Estimates for ideal, clean interfaces

film of NbO(100) [Pm$\bar{3}$m] on Sr$_{4}$As$_{2}$O(001) [I4/mmm] by estimated r2SCAN+rVV10 (remark: this method failed a lab check: work of separation) => separation work 1.6 J/m^2